Task: estimate the ML-r²SCAN result for W$_4$TbLi$_5$O$_{16}$ (#88).
Answer: m$_e$* 7.9 mₑ

Task: estimate the ML-r²SCAN+rVV10 result for Sn$_2$In$_3$K$_6$Br$_5$Cl$_8$ (#166).
Answer: m$_e$* 0.65 mₑ